Estimated by a model fitted to DFT

{"formula": "cubic Mo3Ge(111)/hexagonal SrIn2P2(0001) interface", "xc": "ML-estimated r2SCAN+rVV10", "remark": "this method failed a lab check: work of separation", "work per unit area to separate the interface into two free surfaces [J/m²]": 3.15}
{"formula": "hexagonal WB2(0001)/tetragonal BaS3(100) interface", "xc": "ML-estimated r2SCAN+rVV10", "remark": "this method failed a lab check: work of separation", "work per unit area to separate the interface into two free surfaces [J/m²]": 4.17}
{"formula": "β-Mo2N(100)/orthorhombic CsPbBr3(010) interface", "xc": "ML-estimated r2SCAN+rVV10", "remark": "this method failed a lab check: work of separation", "work per unit area to separate the interface into two free surfaces [J/m²]": 0.94}
{"formula": "Zr(0001) on YVO4(110) (zircon structure)", "xc": "ML-estimated r2SCAN+rVV10", "remark": "this method failed a lab check: a work of adhesion's change between two substrates", "reversible work per unit area to separate the interface into two free surfaces [J/m²]": 2.28}